ML-DFT (r2SCAN) predicts that K2Sb2O7 (space group #15) has a conduction-band effective mass of 0.83 mₑ.
ML-DFT (r2SCAN) gives Sr3Mo2O9 (space group #167) a conduction-band effective mass of 5.6 mₑ.
ML-HSE06 with spin-orbit coupling where it matters, over all directions predicts that MgBeSn2P4 (space group #82) has a conduction-band effective mass of 0.38 mₑ.
ML-r2SCAN+rVV10 predicts that V2O5 (space group P21/c) has a conduction-band effective mass of 1.68 mₑ.
ML-r2SCAN+U gives CuPdO3 (space group #148) a conduction-band effective mass of 2.8 mₑ.
ML-DFT (r2SCAN) gives LiBC4O8 (space group I-4m2) a conduction-band effective mass of 6.0 mₑ.
ML-r2SCAN+U predicts that HgFeNpO6 (space group #163) has a conduction-band effective mass of 8.7 mₑ.
ML-r2SCAN+U predicts that CuBe2CoO4 (space group R-3m) has a conduction-band effective mass of 1.31 mₑ.
ML-hybrid DFT (HSE06) predicts that Sr3NiGeO6 (space group R-3c) has a conduction-band effective mass of 1.45 mₑ.
ML-r2SCAN+rVV10 predicts that C12H9Ag3As2N2O12 (space group P-1) has a conduction-band effective mass of 5.9 mₑ.
ML-r2SCAN+rVV10 predicts that K3GaSe3 (space group P21/c) has a conduction-band effective mass of 0.32 mₑ.
ML-r2SCAN+rVV10 predicts that 2,3-dihydroxysuccinic acid (C4H6O6) (space group #4) has a conduction-band effective mass of 5.3 mₑ.
ML-DFT (r2SCAN) gives LiSiOP (space group #29) a conduction-band effective mass of 0.64 mₑ.
ML-r2SCAN+rVV10 gives Se14H16F2N2O6 (space group #2) a conduction-band effective mass of 1.51 mₑ.
ML-r2SCAN+rVV10 gives C15H13AlO5S (space group P-1) a conduction-band effective mass of 6.9 mₑ.
ML-r2SCAN+U predicts that CaPb3(CO3)4 (space group #15) has a conduction-band effective mass of 1.45 mₑ.